Machine-learning estimates, not calculations

{"compound": "film of Cu6Sn5(100) on CuSe2(010)", "method": "ML-r2SCAN+rVV10", "interface separation energy [J m-2]": 1.1}
{"compound": "film of LiGa(110) on Mo3Si(110)", "method": "ML-r2SCAN+rVV10", "interface separation energy [J m-2]": 3.2}
{"compound": "I4/mmm Pt2Si(101) on P63/mmc Ti2AlN(0001)", "method": "ML-r2SCAN+rVV10", "interface separation energy [J m-2]": 4.5}
{"compound": "Fm-3m TiC(100) on R-3m SrCN2(01-12)", "method": "ML-r2SCAN+rVV10", "remark": "this method failed a lab check: work of separation", "interface separation energy [J m-2]": 0.8}
{"compound": "Fm-3m Al(111) on P63/mcm Y5Si3(0001)", "method": "ML-r2SCAN+rVV10", "interface separation energy [J m-2]": 2}
{"compound": "film of HfSiS(001) on K2MgH4(001)", "method": "ML-r2SCAN+rVV10", "remark": "this method failed a lab check: work of separation", "interface separation energy [J m-2]": 0.3}
{"compound": "film of Pd(100) on Ru2B3(10-11)", "method": "ML-r2SCAN+rVV10", "interface separation energy [J m-2]": 4.5}
{"compound": "Os(0001) on YSi(010) (CrB structure)", "method": "ML-r2SCAN+rVV10", "remark": "this method has passed no lab check, and failed one on pairs that react", "work of interfacial separation per unit area [J m-2]": 3}
{"compound": "I4/mmm Y2BiO2(001) on Pm-3m LaPb3(110)", "method": "ML-r2SCAN+rVV10", "interface separation energy [J m-2]": 1.9}
{"compound": "film of PdCu3(110) on VTc(111)", "method": "ML-r2SCAN+rVV10", "interface separation energy [J m-2]": 4.4}
{"compound": "film of ZrSi(010) on PrCd(110)", "method": "ML-r2SCAN+rVV10", "interface separation energy [J m-2]": 2.1}
{"compound": "Pmmn Ag3Sn(100) on P63/mmc Re(0001)", "method": "ML-r2SCAN+rVV10", "interface separation energy [J m-2]": 2.9}
{"compound": "film of Cu(110) on KErS2(10-14)", "method": "ML-r2SCAN+rVV10", "remark": "this method failed a lab check: work of separation", "interface separation energy [J m-2]": 1.1}
{"compound": "film of Ta(110) on ScRh3(111)", "method": "ML-r2SCAN+rVV10", "interface separation energy [J m-2]": 5.1}
{"compound": "film of Na2Se(111) on MgO2H2(0001)", "method": "ML-r2SCAN+rVV10", "interface separation energy [J m-2]": 0.4}
{"compound": "film of Pt(110) on YCuS2(001)", "method": "ML-r2SCAN+rVV10", "remark": "this method failed a lab check: work of separation", "interface separation energy [J m-2]": 1.4}
{"compound": "P63/mmc Tc(0001) on P-31m Li2ZrF6(10-10)", "method": "ML-r2SCAN+rVV10", "remark": "this method failed a lab check: work of separation", "interface separation energy [J m-2]": 0.5}
{"compound": "Pnma BaH2(001) on Fd-3m Ge(100)", "method": "ML-r2SCAN+rVV10", "interface separation energy [J m-2]": 1.3}
{"compound": "film of AuSn4(110) on ThRh3(100)", "method": "ML-r2SCAN+rVV10", "interface separation energy [J m-2]": 3.9}
{"compound": "film of Sr(10-10) on MoSe2(0001)", "method": "ML-r2SCAN+rVV10", "remark": "this method failed a lab check: work of separation", "interface separation energy [J m-2]": 1}
{"compound": "Pm-3m TmIn3(111) on Fd-3m LaMg2(111)", "method": "ML-r2SCAN+rVV10", "interface separation energy [J m-2]": 2.1}
{"compound": "film of BeAl2O4(101) on ZnO(11-20)", "method": "ML-r2SCAN+rVV10", "interface separation energy [J m-2]": 1.6}
{"compound": "film of Ta2C(0001) on CdAs2(100)", "method": "ML-r2SCAN+rVV10", "remark": "this method failed a lab check: work of separation", "interface separation energy [J m-2]": 3}
{"compound": "Ga(010)/BN(110) (zinc blende structure)", "method": "ML-r2SCAN+rVV10", "remark": "this method failed its lab check", "work of interfacial separation per unit area [J m-2]": 0.8}